Values estimated by a neural network (not simulated directly):

compound & space group & theory & remark & result \\
\hline
CaSnO$_{3}$/La$_{x}$Y$_{1-x}$ScO$_{3}$ (x = 0.5), (001) orientation, at the in-plane lattice constant of KTa$_{0.75}$Nb$_{0.25}$O$_{3}$ & - & an ML model of a dielectric-dependent hybrid with spin–orbit coupling & this method failed a lab check & hole barrier from the first layer into the second -0.9 eV \\
Cs2TlMoCl6 & Fm-3m & ML-r2SCAN+U+rVV10 & - & mean electron effective mass 1.6 m_e \\
tetragonal Mo$_{4}$Ta & I4/mmm, No. 139 & ML-r2SCAN & - & formation energy -0.1 eV/atom \\
NbAu$_{2}$(10-10)/Bi$_{2}$O$_{2}$Te(101), fit 3 & - & ML-r2SCAN+rVV10 with HSE06 band edges & this method failed a lab check & electron barrier -0.6 eV \\
Co$_{22}$Nb$_{78}$ metallic glass (1.958 g/cm3) & - & ML-r2SCAN+rVV10 & a learned potential made the glass & formation energy 0.2 eV/atom \\
triclinic NbTaGe & P1, No. 1 & ML-r2SCAN & - & plasma frequency 2.8 eV \\
amorphous Se74Bi26 oxide & - & ML-r2SCAN+rVV10 & a learned potential made the glass & Young's modulus 39 GPa \\
Ir on α-Ga2O3(0001) & - & ML-r2SCAN & - & interface energy 2.6 J/m² \\